Estimates, from a fitted model

For each compound: ML-estimated minimum direct gap [electronvolts]; ML-estimated compression modulus [GPa]; ML-estimated dielectric constant; ML-estimated mean atomic volume [Å³]
Ge0.9Ag0.1O 2.9, 44.3, 11.6, 15.77
Ga5Sb3Te3 0.9, 46.3, 15.3, 29.1
GeO0.78Se0.22 2.1, 37.4, 15.6, 17.90
Y0.8Sc1.2Se3 1.6, 62, 20.3, 24.1
Ba2ErNbO6 4.2, 149, 38.0, 14.89
Ca0.17OSn0.83 2.5, 34.4, 14.4, 18.17
HoTlSe2 (space group R-3m) 2.3, 42.9, 23.2, 28.3
Al2NiSe4 1.4, 39.3, 9.9, 22.0
DyGaPb2O5 3.6, 79, 30.1, 15.51
Cu1.8Ag0.2ZnSiSe4 2.3, 72, 9.7, 21.4
ScSeCl 3.0, 29.7, 13.0, 24.9
Li14Fe4O13 3.5, 82, 10.3, 9.78
Mg2.04Cd0.96P2 2.2, 61, 20.0, 20.3
Ge0.05Sn0.95S 1.3, 33.9, 30.8, 24.4
FeSiTe3 0.76, 32.5, 15.0, 26.9
La0.9Bi1.1S3 1.3, 58, 44.3, 24.9
Sn3P3Rh 1.0, 92, 27.4, 20.6
Ca3P3RhO12 3.5, 86, 7.7, 12.58
Ge0.9Sn0.1S 1.5, 34.1, 23.5, 21.6
Ca3Ag5Sn2Sb3Se14 1.5, 41.8, 26.8, 25.5
HoP0.1N0.9 1.2, 165, 45.7, 15.21
Gd1.92Sm0.08SCl4 4.4, 48.7, 12.0, 23.8
SnS0.41Se0.59 1.1, 35.9, 30.5, 25.7
CsSrSbTe4 1.0, 15.2, 12.5, 40.2
NiV2S4 0.66, 93, 19.0, 15.53
Rb1.96N0.04H0.48TeCl6 3.5, 14.2, 8.2, 28.8
GeS3Sr 3.4, 38.0, 9.9, 24.5
FeCoTe2 0.62, 47.3, 17.4, 20.5
Cu1.8Se0.1S0.9 1.6, 85, 13.7, 15.50
KSe 2.2, 18.3, 6.5, 35.3